Approximate values from a learned model (not first-principles results)

* YAl3N4 (I4/mmm), at 300 K: ML-DFT (r2SCAN) percentage contribution of tunneling to thermal conductivity 8.4
* Ra₃Mo₂O₉ (R-3c, no. 167), 300 K: ML-DFT (r2SCAN) percentage contribution of tunneling to thermal conductivity 29.4
* Tl4ZrS4 (P-421c), at 300 K: ML-r2SCAN+rVV10 percentage contribution of tunneling to thermal conductivity 34.7
* K2TiSi3O9 (P63/m), at 300 K: ML-DFT (r2SCAN) percentage contribution of tunneling to thermal conductivity 32.1
* Mg₃Hf₂TiN₆ (C2/m, no. 12), 300 K: ML-DFT (r2SCAN) percentage contribution of tunneling to thermal conductivity 6.0
* BaTiSe₃ (Cc, no. 9), 300 K: ML-r2SCAN+rVV10 percentage contribution of tunneling to thermal conductivity 21.8
* RbNb₃W₂O₁₄ (C2/c, no. 15), 300 K: ML-DFT (r2SCAN) percentage contribution of tunneling to thermal conductivity 33.6
* LaNbO₄ (P2₁/c, no. 14), 300 K: ML-DFT (r2SCAN) percentage contribution of tunneling to thermal conductivity 30.2
* AlWO₄ (C2/m, no. 12), 300 K: ML-r2SCAN+U percentage contribution of tunneling to thermal conductivity 1.1
* NaAsSeO6 (P312), at 300 K: ML-DFT (r2SCAN) percentage contribution of tunneling to thermal conductivity 1.2
* YInSn₂F₁₄ (P2₁/c, no. 14), 300 K: ML-DFT (r2SCAN) percentage contribution of tunneling to thermal conductivity 30.1
* Cu₂Al₂Se₃S (C2, no. 5), 300 K: ML-DFT (r2SCAN) percentage contribution of tunneling to thermal conductivity 2.1